Estimates, from a fitted model

# ML-estimated E_g [electronvolts]; ML-estimated rigidity [GPa]; ML-estimated total thermal conductivity [W/(m K)]; ML-estimated formation enthalpy per atom [eV/at.]; ML-estimated static dielectric constant
Ba3Cu2O5 | 1.31, 46.2, 1.93, -2.10, 15.4
CsZr0.78W1.22O6 | 3.68, 37.4, 1.74, -2.70, 20.1
Ce0.6Er0.4OSbSe2 | 0.63, 26.0, 0.78, -1.76, 49.0
Tl2MgTe2 | 1.14, 13.5, 0.489, -0.53, 34.0
Ba1.7464Sr0.0176H2.529I | 3.09, 16.9, 1.68, -1.10, 10.1
Co0.75Ni0.25P2 | 0.22, 110, 13.2, -0.48, 27.3
Cu2Si0.7Ge0.3S3 | 2.15, 34.6, 1.49, -0.51, 10.0
Zn3Ag2(HfS4)2 | 2.04, 23.4, 0.96, -1.11, 15.7
ZnW0.59Mo0.41O4 | 3.34, 41.4, 2.16, -2.04, 13.1
Ba2CoSe3 (Pnma) | 1.40, 20.3, 0.94, -1.63, 12.7
SiB | 1.36, 127, 37.0, -0.07, 13.9
K3Ta2Si0.95Ge0.05Se11 | 1.67, 9.7, 0.70, -0.89, 10.9
K0.96Rb0.04SnAsS5 | 2.16, 11.1, 1.04, -0.60, 12.2
S5Sr2Zn | 2.73, 25.6, 1.31, -1.50, 10.5
BaZnSnSe4 | 2.28, 16.2, 0.85, -1.13, 9.9
Sr2As2Se5 | 1.53, 17.9, 0.80, -1.08, 20.1
ErFeHgSe3 | 1.06, 21.0, 0.97, -0.99, 16.0
Sr2HfO4 | 5.51, 72, 2.99, -3.54, 22.1
SrLu2S4 (Pnma) | 3.02, 36.6, 2.16, -2.37, 13.3
Ba2Ru4O9F2 | 0.44, 42.9, 3.08, -1.88, 17.2
SrMgSF | 2.76, 35.9, 10.0, -2.70, 10.9
SrMg2P2 | 2.09, 42.2, 6.9, -1.13, 12.5
AlZn2CuTe4 | 2.05, 24.1, 4.14, -0.54, 10.0
CsHf0.27W1.73O6 | 3.44, 36.9, 1.55, -2.42, 23.8
CsCu2TeS6 | 1.82, 14.7, 0.77, -0.38, 10.1
CeTmSe3 (Pnma) | 1.13, 30.9, 0.96, -2.14, 19.4
Mn8Cd20O19 | 1.36, 34.0, 3.17, -1.33, 14.9
In0.4Al0.6N (P63mc) | 3.17, 94, 23.3, -0.97, 10.3
Ta0.6Hf0.5N0.4O1.5 | 1.23, 114, 5.6, -2.85, 22.3
Sb1.99B0.01O3 | 3.33, 23.3, 2.18, -1.47, 14.7
HoCuO2 | 3.54, 39.6, 6.0, -2.66, 9.8
Na0.96Tl0.04SbTe2 | 0.59, 13.1, 0.61, -0.48, 54